README: all listed values are machine-learned estimates of what the stated method would give and should not be cited as calculations or measurements. Some random noise has been added.

Applied to Ga on Zr's site next to Y on Hf's site in HfZrO4 (Pc, an ordered alloy), ML-predicted DFT-HSE06 gives the pair binding energy for neutral defects (energy cost of separating the pair) as 0.28 eV.
In the case of Pt on Si's site next to interstitial Zr in 3C-SiC (F-43m), the binding energy Eb (neutral pair from neutral constituents, positive means attraction) from ML-predicted DFT-HSE06 is 4.8 eV.
Evaluating the binding energy (positive means attraction) for neutral pair from neutral constituents for a Sc atom occupying a Ga lattice site paired with a Pt interstitial in monoclinic IGZO (InGaZnO$_{4}$) (P2/m, ordered alloy) with ML-predicted DFT-HSE06 gives -0.2 eV.
The predicted complex binding energy for neutral defects (isolated defects minus complex) for S on Se's site next to interstitial Mn in zinc-blende ZnSe (F-43m), using ML-predicted DFT-HSE06, is 0.7 eV.
Within the ML-predicted DFT-HSE06 approximation, the binding energy (positive if they attract) (between neutral defects) for a complex of a substitutional chlorine impurity at the oxygen site and an interstitial nitrogen atom in θ-alumina takes the value 2.2 eV.
ML-predicted DFT-HSE06 predicts the binding energy of the complex (neutral defects, positive = bound) for a zirconium–vacancy defect pair (ZrMg–VMg) in rock-salt magnesium oxide to be 6.2 eV.
In the ML-predicted DFT-HSE06 description of the Cl-Y pair (Cl_i–Y_Al) in alpha-Al2O3 (R-3c), the E_b (neutral pair from neutral constituents, > 0 is attractive) is 1.35 eV.
Using ML-predicted DFT-HSE06, we find that the E<sub>bind</sub> (> 0 is attractive) for neutral defects for the As<sub>O</sub>-Cu<sub>i</sub> complex in alpha-quartz SiO<sub>2</sub> is 4.6 eV.
For the binding energy (positive if they attract) (between neutral defects) for the Br–N complex (BrC–NC) in zinc blende CSi, the ML-predicted DFT-HSE06 value is 1.6 eV.
Question: For a vacancy of Ti next to interstitial N in tetragonal SrTiO3 (I4/mcm), what is the binding energy of the complex (positive if bound) for neutral defects in ML-predicted DFT-HSE06? Answer: 3.27 eV.
ML-predicted DFT-HSE06 | Bi replacing O next to a Zn interstitial defect (Bi(O)–Zn(i)) in cuprite (cuprous oxide) | binding energy (positive if they attract) (between neutral defects) | 1.6 eV
For reference, the ML-predicted DFT-HSE06 Eb (positive means attraction) for neutral pair from neutral constituents for the (Al_Mg + Cu_i) complex in MgO (magnesium oxide) is about 0.9 eV.
The pair binding energy (> 0 is attractive) for neutral defects that ML-predicted DFT-HSE06 assigns to a pair made of Y substituting for Mo and Be substituting for Mo in 2H-molybdenum disulfide is 0.5 eV.
The binding energy (positive if they attract) (between neutral defects) for the ($\mathrm{Cd_{In}}$ + $\mathrm{Nb_{i}}$) complex in CuAu-type In$_{0.5}$Ga$_{0.5}$As (ordered alloy structure), according to ML-predicted DFT-HSE06, is 1.1 eV.
Checked the ML-predicted DFT-HSE06 pairing energy (neutral pair from neutral constituents, energy released on pairing) for P on Ga's site next to interstitial W in β-Ga2O3 (C2/m) and got 0.9 eV.
[ML-predicted DFT-HSE06] The defect-pair binding energy for the nearest-neighbour pair of an extra hydrogen atom on the monolayer and aluminum substituting for Mo in ML MoS2 (remark: all defects neutral) is about 1.9 eV.
Density functional theory with ML-predicted DFT-HSE06 puts the binding energy E_b (energy cost of separating the pair) for neutral defects for a fluorine interstitial complexed with a zirconium interstitial in hafnon (HfSiO4) at about 6.2 eV.
